# Estimates from a network trained on simulations

* DyTa₆Al₃Hg₅ in Amm2, #38: ML-DFT (r2SCAN) bare plasma frequency ωpl 2.9 eV
* Pd₄Ag₄Bi₅ in I4/m, #87: ML-DFT (r2SCAN) bare plasma frequency ωpl 4.0 eV
* Hf9Sc9N14 in P-1: ML-DFT (r2SCAN) bare plasma frequency ωpl 3.0 eV
* FeNi₄Pt in P4mm, #99: ML-DFT (r2SCAN) bare plasma frequency ωpl 6.0 eV
* Sc₅SnGa₂ in I4/mcm, #140: ML-DFT (r2SCAN) bare plasma frequency ωpl 1.7 eV
* Ba₃LaTe₅ in P6₃/mcm, #193: ML-r2SCAN+rVV10 bare plasma frequency ωpl 2.5 eV
* Ca₃HfZr₂As₆ in C2/m, #12: ML-r2SCAN, from the Fermi surface directionally averaged Drude plasma energy 2.1 eV
* LiHgInSb2 in I4/mmm: ML-r2SCAN+rVV10 bare plasma frequency ωpl 3.2 eV
* VAuSn in I4/mmm, #139: ML-DFT (r2SCAN) bare plasma frequency ωpl 3.7 eV
* TaNb₅Mo₆ in Immm, #71: ML-DFT (r2SCAN) bare plasma frequency ωpl 7.7 eV
* Na2Al3Hg4 in P-3m1: ML-DFT (r2SCAN) bare plasma frequency ωpl 5.5 eV
* HfTiMnIr in R32: ML-DFT (r2SCAN) bare plasma frequency ωpl 2.6 eV